ML estimates for known or invented materials.

We ran ML-DFT-r2SCAN on a (11-1) slab of Ac2K3NpTe6 (#12) and found that its IP is 4.16 eV.
We ran ML-DFT-r2SCAN on the (110) surface of Bi2(SO4)3 (C2/c) and found that its IP is 8.21 eV.